Surrogate-model predictions

With ML-predicted HSE06, we obtain for one C atom in an interstitial position adjacent to one H atom in an interstitial position in germanium a binding energy (positive if they attract) (Fermi level at mid-gap) of 2.01 eV.